compound, space group, theory, interband ε2 at 3 eV
tetragonal ordered In₀.₂Ga₀.₈, I4/mmm, ML-r²SCAN, 13
Ti6VMo, I4/mmm, ML-r²SCAN, 20
MnRhZnSi, F-43m, ML-r²SCAN, 14
In2AuGa, Fm-3m, ML-r²SCAN, 5.4
cubic Pd₂V₃Mg₂₅, Fd3̄m, ML-r²SCAN, 9
orthorhombic ScZr₃C₃, Cmcm, ML-r²SCAN, 11
monoclinic PdNiAs₄, P2₁/c, ML-r²SCAN, 24
orthorhombic FeYGe₃, Cmmm, ML-r²SCAN, 16
tetragonal Ni₂KO₂, I4/mmm, ML-r²SCAN, 1.9
monoclinic Ba₂Al₃Sc₂, C2/m, ML-r²SCAN, 11
tetragonal NiCa₂SiO₆, P4/mmm, ML-r2SCAN+U, 3.0
monoclinic Al₂Zr₂Si, C2/c, ML-r²SCAN, 16
hexagonal PdAl₉Y₃Sr, P6̄m2, ML-r²SCAN, 17
La5Zn6, P-1, ML-r²SCAN, 8
tetragonal Ga₁₄AlDy₂Ca₂Ba₄, P4̄m2, ML-r²SCAN, 15
ZrScCu28GeAu, F-43m, ML-r²SCAN, 11
hexagonal RuZrN, P6̄2m, ML-r²SCAN, 21
orthorhombic Nb₄Ru₅Mg₂, Pbam, ML-r²SCAN, 28
tetragonal Al₇CoSr₂, P4̄m2, ML-r²SCAN, 16
orthorhombic Ni₆Al₅Sb, Cmmm, ML-r²SCAN, 11
trigonal Al₁₂Au₇Ca₂, P3̄, ML-r²SCAN, 15
cubic IrMgCa₄, F4̄3m, ML-r²SCAN, 5.6
Sc6Au2Al, Immm, ML-r²SCAN, 9
tetragonal Ca₂SrTeN, P4/mmm, ML-r2SCAN+rVV10, 2.6
monoclinic Sr₁₂Te₁₆Pd₇Ru, C2/m, ML-r²SCAN, 6.2
monoclinic InPd₆Ba₂Ge, C2/m, ML-r²SCAN, 10
Mn2Pd4GaSb, R-3m, ML-r²SCAN, 10
tetragonal Ru₂Ir₂Sn₂ScHf, P4/mmm, ML-r²SCAN, 19
trigonal In₂Al₃Sc₄, P3̄m1, ML-r²SCAN, 14
hexagonal GaAl₃Ti₆Ca₆, P6̄m2, ML-r²SCAN, 9
orthorhombic SnCoY₄Sb, Cmcm, ML-r²SCAN, 12
tetragonal Sc₃Pd₂In, P4/mmm, ML-r²SCAN, 8